ML estimates (not simulated directly).

Compound, Symmetry, Functional, Refractive index at long wavelengths
Rb2Ge2Te5, "P-3m1, No. 164", ML-r²SCAN+rVV10 shifted to the HSE06 gap, 2.90
C13H13NO, "P-1, No. 2", ML-r²SCAN+rVV10 shifted to the HSE06 gap, 1.79
Fr5Am2Se4ICl8, Immm, ML-r²SCAN+rVV10 shifted to the HSE06 gap, 2.09
CaLaFeTaO6, Pc, ML-r²SCAN+U shifted to the HSE06 gap, 2.10
Sr11Mg6Sb12, "C2/m, No. 12", ML-r²SCAN+rVV10 shifted to the HSE06 gap, 3.07
Y4Ga6Sn3O18, Fmm2, ML-r²SCAN shifted to the HSE06 gap, 2.04
Ca2AgLaSe4, "P-1, No. 2", ML-r²SCAN shifted to the HSE06 gap, 2.50
Ca2As2O7, "Imma, No. 74", ML-r²SCAN shifted to the HSE06 gap, 1.89
C5H4B2N4, "Cc, No. 9", ML-r²SCAN+rVV10 shifted to the HSE06 gap, 1.83
Ge2O3(WO4), "Pmn21, No. 31", ML-r²SCAN+rVV10 shifted to the HSE06 gap, 1.94
AgCuZrSeS2, Cmcm, ML-r²SCAN shifted to the HSE06 gap, 3.14
C10H7F3Sc2O2Se, "P-1, No. 2", ML-r²SCAN+rVV10 shifted to the HSE06 gap, 1.90
ZnIn2O4, Fd-3m, ML-r²SCAN+U shifted to the HSE06 gap, 1.95
LaAg2O4, "C2/c, No. 15", ML-r²SCAN shifted to the HSE06 gap, 2.73
BaIn2TiF8, "P2/m, No. 10", ML-r²SCAN+U shifted to the HSE06 gap, 1.81
NdAl(FeO3)2, R-3, ML-r²SCAN shifted to the HSE06 gap, 2.09
C8H6N4OS, "P-1, No. 2", ML-r²SCAN+rVV10 shifted to the HSE06 gap, 1.89
Rb4Cd4Cl9F3, "P21, No. 4", ML-r²SCAN+rVV10 shifted to the HSE06 gap, 1.68
Ca2MgAs2, "Cmc21, No. 36", ML-r²SCAN shifted to the HSE06 gap, 2.79
V2FCl3, "C2/m, No. 12", ML-r²SCAN+U+rVV10 shifted to the HSE06 gap, 1.79
Cs2TcBr5Cl, I4mm, ML-r²SCAN+rVV10 shifted to the HSE06 gap, 1.99
Mn12H14Cl4N2Pt, "P-1, No. 2", ML-r²SCAN+rVV10 shifted to the HSE06 gap, 2.23
LiBaPuTe3, "Cmcm, No. 63", ML-r²SCAN+rVV10 shifted to the HSE06 gap, 2.57
BaLaAuTe2S, P21, ML-r²SCAN+rVV10 shifted to the HSE06 gap, 2.87
Ra2Te4O11Cl2, "P-1, No. 2", ML-r²SCAN+rVV10 shifted to the HSE06 gap, 1.99
AgFe2Mo2O10H3, "C2/m, No. 12", ML-r²SCAN+U shifted to the HSE06 gap, 2.04
Rb3Mg3BrCl2F6, R3, ML-r²SCAN shifted to the HSE06 gap, 1.539
C11H12N4O8Mg2, "P-1, No. 2", ML-r²SCAN+rVV10 shifted to the HSE06 gap, 1.70
SrLiB3C4N4, Pmmm, ML-r²SCAN shifted to the HSE06 gap, 2.06
Tl2HfI2F4, "C2/m, No. 12", ML-r²SCAN+rVV10 shifted to the HSE06 gap, 2.05
KNaSeO4, I-4, ML-r²SCAN shifted to the HSE06 gap, 1.523
C6H9NO7S, "P-1, No. 2", ML-r²SCAN+rVV10 shifted to the HSE06 gap, 1.69